Compound & Space group & Method & Energy of formation including the spin-orbit interaction [eV/atom] \\
\hline
cubic Ag$_2$IrRhO$_7$ & Fd$\bar{3}$m & ML-DFT (r2SCAN) & -0.5 \\